Source of all values: a machine-learned model estimating the named method's output, not calculations or measurements. Some random noise has been added.

The surrogate HSE06 functional places the incremental binding energy (separate cluster and interstitial minus the combined complex, all neutral) for a vacancy with four Si on neighbouring lattice sites in germanium after capturing a single Ta interstitial at 3.9 eV.
Note on interstitial Nb as a nearest neighbour of Bi occupying one Si site in SiGe: pairing energy (isolated neutral defects minus neutral pair, positive if bound) with surrogate HSE06 is -0.18 eV.
Here the binding energy (neutral pair relative to its separate neutral parts, positive if bound) for SiGe, ordered as zinc blende (the real alloy is random) with La occupying one Ge site sitting right next to Cu at an interstitial site is given by surrogate HSE06 as 2.3 eV.
With exchange and correlation described by surrogate HSE06, the defect-defect binding energy for a single Pd atom replacing Ge adjacent to one Ca atom in place of a host Si atom in SiGe, ordered as zinc blende (the real alloy is random) (remark: all defects neutral) is about 1.8 eV.
Going by surrogate HSE06, the interstitial detachment energy (cost of moving the added interstitial far from the cluster, all species neutral) for an interstitial Ni atom added to a vacancy decorated with four Ga on adjacent substitutional sites in silicon should be about 1.77 eV.
Result for SiGe with Na at an interstitial site sitting right next to interstitial Zn, surrogate HSE06 level, defect binding energy (pair and separate parts all uncharged, positive means bound): 1.0 eV.
For reference, the surrogate HSE06 binding energy (separated minus paired, all defects neutral) for interstitial C and H at an interstitial site in adjacent positions in the SiGe lattice is 2.9 eV.
Within the surrogate HSE06 approximation, the pair binding energy (neutral charge states, negative if unbound) for the Hf interstitial next to interstitial Sc in SiGe, ordered as zinc blende (the real alloy is random) takes the value 1.7 eV.
For reference, the surrogate HSE06 defect-defect binding energy for the first-neighbour pair formed by one O atom in an interstitial position and Ba substituting for Si in SiGe, ordered as zinc blende (the real alloy is random) (remark: all defects neutral) is 1.3 eV.
For the H interstitial as a nearest neighbour of Br at a site normally held by Ge in SiGe (F-43m), the surrogate HSE06 complex binding energy (sum of the two neutral formation energies minus that of the neutral pair) is 2.1 eV.
The surrogate HSE06 functional places the neutral-pair binding energy (positive when the pair is more stable than its separate neutral parts) for a defect pair in germanium with a single Ti atom replacing Ge next to P substituting for Ge at 1.56 eV.
Our surrogate HSE06 estimate of the pair stabilization energy (energy saved by combining two neutral defects into a neutral complex) for one Fe atom in an interstitial position next to substitutional Zr in Si (Fd-3m) is 1.5 eV.
